formula; method; remark; result
non-crystalline Si-La-Al-Sr-O (cation ratio Si:La:Al:Sr = 46:33:14:7); ML-r²SCAN; a learned potential made the glass; estimated band gap including tail states 4.49 eV
non-crystalline Sc-Sr-Si-O (cation ratio Sc:Sr:Si = 45:35:20); ML-r²SCAN; a learned potential made the glass; estimated band gap including tail states 4.06 eV
amorphous Mg96Ta4 oxide; ML-r²SCAN; a learned potential made the glass; estimated band gap including tail states 3.37 eV
amorphous Si63Hf31Sr6 oxynitride with 10% N; ML-r²SCAN; a learned potential made the glass; estimated band gap including tail states 3.74 eV
non-crystalline Ta/Y-doped SiO₂ (15 cation % Ta and 8 cation % Y); ML-HSE06; a learned potential made the glass; estimated band gap including tail states 5.38 eV
non-crystalline Al-Ta-Si-O (cation ratio Al:Ta:Si = 49:36:15); ML-HSE06; a learned potential made the glass; estimated band gap including tail states 4.94 eV
non-crystalline magnesium-arsenic-tellurium-sulfur (15 at.% Mg, 18 at.% As, 59 at.% Te and 8 at.% S); ML-HSE06; a learned potential made the glass; estimated band gap excluding tail states 1.57 eV
non-crystalline La₂₀.₇Al₁₁.₄Si₈.₅O₄₇.₅N₁₁.₉; ML-r²SCAN; a learned potential made the glass; estimated band gap including tail states 3.18 eV
non-crystalline Mg-Al-Si-O (cation ratio Mg:Al:Si = 52:31:17); ML-r²SCAN; a learned potential made the glass; estimated band gap including tail states 3.88 eV
non-crystalline Ti₁₉.₆Si₁₇.₃O₄₁.₆N₂₁.₅; ML-HSE06; a learned potential made the glass; estimated band gap including tail states 2.89 eV
amorphous Si48S52; ML-HSE06; a learned potential made the glass; estimated band gap excluding tail states 2.87 eV
non-crystalline silicon-tellurium-sulfur (66 at.% Si, 8 at.% Te and 26 at.% S); ML-HSE06; a learned potential made the glass; estimated band gap excluding tail states 2.05 eV
amorphous Mg63Si37 oxynitride with 39% N; ML-r²SCAN; a learned potential made the glass; estimated band gap including tail states 2.89 eV
non-crystalline silicon-antimony-tellurium-selenium (17 at.% Si, 12 at.% Sb, 56 at.% Te and 15 at.% Se); ML-r2SCAN+D3; a learned potential made the glass; estimated band gap excluding tail states 1.27 eV
non-crystalline Ti₁₉.₉Si₁₅.₄La₂.₃O₃₉.₃N₂₃.₁; ML-r²SCAN; a learned potential made the glass; estimated band gap including tail states 1.99 eV
non-crystalline germanium-tellurium-sulfur (41 at.% Ge, 33 at.% Te and 26 at.% S); ML-r2SCAN+D3; a learned potential made the glass; estimated band gap excluding tail states 1.19 eV